Machine-learning estimates for materials that may not exist

[ML-RPBE] aluminum titanium nitride AlTiN (space group I4_1md, tetragonal), (112) surface: *HCOO adsorption energy ΔE from RPBE = -2.70 eV
[ML-RPBE] rubidium aluminum sulfide Rb6AlS4 (space group P6_3mc, hexagonal), (10-10) surface: ΔE_C (RPBE) = 4.21 eV
[ML-RPBE] AgBiS2 (space group P3m1), (11-20) surface: ΔE_H (RPBE) = 0.66 eV
[ML-r²SCAN] K2HfBPd2O12 (space group Cmmm), (010) surface: Ead of F using r²SCAN = 1.23 eV
[ML-r²SCAN] intermetallic SrRhBi2 (space group Immm, orthorhombic), (103) surface: Ead of S using r²SCAN = -1.31 eV
[an ML model of the study of adsorption in HSE06+D4 (starting from r2SCAN+rVV10's structures)] intermetallic PdRh4Au (space group C2/m, monoclinic), (001) surface: HSE06-D4 adsorption energy of CO = -1.01 eV
[ML-r²SCAN] Y3Mn4Fe14In4Sn14 (space group Amm2, orthorhombic), (100) surface: Ead of F using r²SCAN = -1.70 eV
[ML-RPBE] zirconium antimonide ZrSb2 (space group P4/nmm, tetragonal), (001) surface: ΔE_N (RPBE) = 0.32 eV
[ML-r²SCAN] intermetallic SrNi2Rh (space group R3m, rhombohedral), (11-20) surface: Ead of O using r²SCAN = -1.54 eV
[ML-RPBE] Li4HgGe2Te7 (space group P-1, triclinic), (212) surface: *COOH adsorption energy ΔE from RPBE = 0.09 eV
[ML-r²SCAN] intermetallic V5Al (space group Cmmm, orthorhombic), (010) surface: Ead of H using r²SCAN = -1.06 eV
[an ML model of the study of adsorption in HSE06 (starting from r2SCAN's structures)] tin sulfide Sn6S (space group Pnma, orthorhombic), (100) surface: C adsorption energy (HSE06) = 4.41 eV
[ML-RPBE] Y2MgCrO6 (space group P-1), (1-13) surface: ΔE_H (RPBE) = -1.10 eV
[ML-RPBE] tantalum niobium tungsten carbide TaNb3W3C5 (space group C2/c, monoclinic), (100) surface: ΔE_H (RPBE) = -0.36 eV
[ML-RPBE] TiIr3Te8 (space group P-3m1), (0001) surface: ΔE_N (RPBE) = 1.90 eV
[ML-RPBE] Ni4P3Se5 (space group R3), (10-11) surface: ΔE_N (RPBE) = 1.03 eV
[ML-r²SCAN] Hf6ZrSb3W (space group P4/mmm), (103) surface: Ead of H using r²SCAN = -1.20 eV
[ML-RPBE] Cr7IrN16 (space group Amm2), (122) surface: ΔE_H (RPBE) = -0.64 eV
[ML-BEEF-vdW, on RPBE's structures] InSb3 (space group Im-3), (100) surface: adsorption energy ΔE_ads of CH3 calculated with the BEEF-vdW functional = 0.97 eV
[ML-RPBE] magnesium nickel germanide Mg2Ni3Ge (space group R-3m, rhombohedral), (10-17) surface: *CH3 adsorption energy ΔE from RPBE = 0.53 eV
[an ML model of the study of adsorption in HSE06+D4 (starting from r2SCAN's structures)] Mg17Sc4AgPtAu2 (space group R3m, rhombohedral), (11-20) surface: HSE06-D4 adsorption energy of OH = -2.30 eV
[ML-RPBE] platinum aluminum germanide PtAl6Ge2 (space group I4mm, tetragonal), (110) surface: ΔE_O (RPBE) = -1.54 eV
[ML-r²SCAN] HfPd8 (space group I4/mmm), (301) surface: E_ads of OOH (r2SCAN) = 2.94 eV
[ML-RPBE] intermetallic ScZn3 (space group Pnma, orthorhombic), (010) surface: ΔE_Cl (RPBE) = -2.05 eV